Properties predicted by machine learning (not simulated directly):

Formula  Symmetry  Method  Remark  Result
BaHfxTi1−xO3 (x = 0.75)/LaGaxSc1−xO3 (x = 0.25) heterojunction, strained to Ba0.5Sr0.5ZrO3 (001)  -  an ML model of a dielectric-dependent hybrid + spin-orbit coupling  this method failed a lab check  conduction-band offset (LaGa0.25Sc0.75O3 minus BaHf0.75Ti0.25O3) 1.89 eV
BaEu6H2Si3B6O26  P6mm  ML-r²SCAN  -  hole effective mass 10.9 m_e
amorphous SiO2/TiV interface  -  ML-r²SCAN  a learned potential made the glass; this method failed a lab check  eWF 3.77 eV
Ga1 O4 P1  P6_322  ML-r²SCAN  -  static dielectric constant ε_0 4.84